Estimates for ideal, clean interfaces

[ML-r2SCAN+rVV10] R3m BaTiO3(11-20)/I-42d ZnCN2(110) junction: work of separation = 0.8 J/m²
[ML-r2SCAN+rVV10] Pm-3m FeCo(110) on P-3m1 La2O2Se(01-11) (remark: this method failed a lab check: work of separation): work of separation = 1.4 J/m²
[ML-r2SCAN+rVV10] I4_1/amd Mo2N(100)/Pm-3m YZn(111) junction: work of separation = 2.8 J/m²
[ML-r2SCAN+rVV10] P4/mbm Mo3B2(100)/Im-3m Ra(110) junction: work of separation = 1.7 J/m²
[ML-r2SCAN+rVV10] P6/mmm BaAg5(0001)/I4/mcm Nb5Si3(110) junction: work of separation = 2.5 J/m²
[ML-r2SCAN+rVV10] Fm-3m Al(100)/P4_2/mnm MoO2(001) junction: work of separation = 1.9 J/m²
[ML-r2SCAN+rVV10] Pm-3m PrMg(110) on F-43m AgI(110) (remark: this method failed a lab check: work of separation): work of separation = 1.3 J/m²
[ML-r2SCAN+rVV10] Ni(111) on Si-ended W5Si3(110) (W5Si3 structure) (remark: this method has passed no lab check, and failed one on pairs that react): work of separation = 4.3 J/m²